Predictions of a model fitted to DFT for real and hypothetical materials (not calculations)

[ML-r2SCAN+rVV10] KLiUTe3 (#63), temperature: 300: κ_L (avg., isotopically pure, 300 K, r2SCAN-BTE) = 1.35 W/(m K)
[ML-r2SCAN+rVV10] RbSrPS4 (#62), at 300 K: isotopically pure lattice thermal conductivity = 0.60 W/(m K)
[ML-r2SCAN meta-GGA] Sc3SbAs2Pt3O18 (P312), temperature: 300: κ_L (avg., isotopically pure, 300 K, r2SCAN-BTE) = 13.5 W/(m K)
[ML-r2SCAN meta-GGA] magnesium orthostannate (#139), at 300 K: isotopically pure lattice thermal conductivity = 11.7 W/(m K)
[ML-r2SCAN meta-GGA] Sc8SiGe3O20 (P21/c), at 300 K: isotopically pure lattice thermal conductivity = 4.0 W/(m K)
[ML-r2SCAN meta-GGA] half-Heusler LiCdSb, temperature: 300: κ_L (avg., isotopically pure, 300 K, r2SCAN-BTE) = 4.4 W/(m K)
[ML-r2SCAN meta-GGA] La2NbO5 (#12): κ_L (avg., isotopically pure, 300 K, r2SCAN-BTE) = 3.8 W/(m K)
[ML-r2SCAN meta-GGA] Ba6TeO8 (Fm-3m): κ_L (avg., isotopically pure, 300 K, r2SCAN-BTE) = 1.25 W/(m K)
[ML-r2SCAN+U] YCoB3O7 (#67), at 300 K: isotopically pure lattice thermal conductivity = 9.2 W/(m K)
[ML-r2SCAN meta-GGA] Sr2Al4Si5O18 (Cccm): κ_L (avg., isotopically pure, 300 K, r2SCAN-BTE) = 3.8 W/(m K)
[ML-r2SCAN+rVV10] AsSb3Te6 (C2/m): κ_L (avg., isotopically pure, 300 K, r2SCAN-BTE) = 1.07 W/(m K)
[ML-r2SCAN meta-GGA] AlInGa4P6 (P21): κ_L (avg., isotopically pure, 300 K, r2SCAN-BTE) = 44 W/(m K)